Neural-network predictions for real and hypothetical materials (not calculations).

ML-r²SCAN with HSE06 band edges run on ZrRu on AlGaN2(10-10) (remark: this method failed a lab check) finished: φBn = 1.44 eV
ML-r²SCAN with HSE06 band edges run on Ti2Ga on top of InGaAs2(110) (remark: this method failed a lab check) finished: φBn = -0.21 eV
ML-r²SCAN with HSE06 band edges run on RhGe on top of c-BN(001) (remark: this method failed a lab check) finished: φBn = 3.47 eV
ML-r²SCAN with HSE06 band edges run on PdCu3 on top of ZnO(0001) (remark: this method failed a lab check) finished: φBn = 0.45 eV
ML-r²SCAN with HSE06 band edges run on PtAl2 on top of AlGaN2(10-10) (remark: this method failed a lab check) finished: φBn = 1.92 eV
ML-r²SCAN with HSE06 band edges run on Pd3Sn on GaP(110) (remark: this method failed a lab check) finished: φBn = 1.30 eV
ML-r²SCAN with HSE06 band edges run on VGe2 on top of Si(110) (remark: this method failed a lab check) finished: φBn = 0.51 eV
ML-r²SCAN with HSE06 band edges run on TiAl3 on top of AlN(000-1) (remark: this method failed a lab check) finished: φBn = 1.76 eV
ML-r²SCAN with HSE06 band edges run on PtZn on top of Si(111) (remark: this method failed a lab check) finished: φBn = 0.69 eV
ML-r²SCAN with HSE06 band edges run on Pb on top of ZnO(10-10) (remark: this method failed a lab check) finished: φBn = -0.01 eV
ML-r²SCAN with HSE06 band edges run on Nb3Rh on top of ZnTe(001) (remark: this method failed a lab check) finished: φBn = 1.40 eV
ML-r²SCAN with HSE06 band edges run on Sm on top of c-BN(001) (remark: this method failed a lab check; 4f levels left out) finished: φBn = 3.48 eV
ML-r²SCAN with HSE06 band edges run on Zr3Au on top of β-Ga2O3(001) (remark: this method failed a lab check) finished: φBn = -0.09 eV
ML-r²SCAN with HSE06 band edges run on W5Si3 on top of Si(111) (remark: this method failed a lab check) finished: φBn = 0.53 eV
ML-r²SCAN with HSE06 band edges run on NiZn on top of GaN(10-10) (remark: this method failed a lab check) finished: φBn = 1.27 eV
ML-r²SCAN with HSE06 band edges run on RuO2 on AlP(110) (remark: this method failed a lab check) finished: φBn = 1.13 eV